Estimates for ideal, clean interfaces

I4/m Ti5Se4(110) on P63/mmc AuSn(10-10)
functional: ML-r²SCAN+rVV10
work of separation: 0.92 J/m²

ScGe(111) (Cmcm) grown on WP₂(021) (Cmc2₁)
functional: ML-r²SCAN+rVV10
work of separation: 1.8 J/m²

Tb₂O₂Te(101) (I4/mmm) grown on NiCl₂(0001) (R3̄m)
functional: ML-r²SCAN+rVV10
work of separation: 0.52 J/m²

NbRu(110) (P4/mmm) grown on Pt₂Si₃(0001) (P6₃/mmc)
functional: ML-r²SCAN+rVV10
work of separation: 4.05 J/m²